Surrogate-model predictions

When I41/amd ScVO4(110) on Pmc21 ScAlN2(100) [wurtzite (11-20)] is calculated with ML-estimated r2SCAN+rVV10, the ideal work of separation is 1.32 J m⁻². When AgScO2(01-12) [R-3m] covered by CaTi2O4(010) [Cmcm] is calculated with ML-estimated r2SCAN+rVV10 (remark: this method failed a lab check: work of separation), the ideal work of separation is 1.91 J m⁻². When Im-3m V(100) on F-43m CdTe(111)B is calculated with ML-estimated r2SCAN+rVV10 (remark: this method failed a lab check: work of separation), the ideal work of separation is 2.21 J m⁻². We ran ML-estimated r2SCAN+rVV10 on Ir(111) in contact with ThO2(111) (fluorite structure) (remark: this method failed a lab check: a work of adhesion's change between two substrates) and found that its ideal work of separation is 1.31 J m⁻². We ran ML-estimated r2SCAN+rVV10 on Ir(110) [Fm-3m] covered by ZrIr3(100) [Pm-3m] and found that its ideal work of separation is 5.73 J m⁻². When CaSnO3(10-14) [R-3] covered by Pt(100) [Fm-3m] is calculated with ML-estimated r2SCAN+rVV10 (remark: this method failed a lab check: work of separation), the ideal work of separation is 1.71 J m⁻². When MgTi2O5(023) [Cmcm] covered by CoGe(001) [C2/m] is calculated with ML-estimated r2SCAN+rVV10 (remark: this method failed a lab check: work of separation), the ideal work of separation is 1.48 J m⁻². We ran ML-estimated r2SCAN+rVV10 on P63/mmc Ti3Al(10-10) on Fm-3m Pd(111) and found that its ideal work of separation is 5.36 J m⁻². We ran ML-estimated r2SCAN+rVV10 on Fm-3m Pt(100) on Pmmn Cu3Sn(001) and found that its ideal work of separation is 3.77 J m⁻². When I4/mcm Hf2Si(101) on Amm2 La4O4Se3(100) is calculated with ML-estimated r2SCAN+rVV10 (remark: this method failed a lab check: work of separation), the ideal work of separation is 1.84 J m⁻². When YPO4(100) [I41/amd] covered by AgGaTe2(101) [I-42d] is calculated with ML-estimated r2SCAN+rVV10, the ideal work of separation is 0.29 J m⁻². We ran ML-estimated r2SCAN+rVV10 on Rh(100) [Fm-3m] covered by Cu3Au(100) [Pm-3m] and found that its ideal work of separation is 5.04 J m⁻².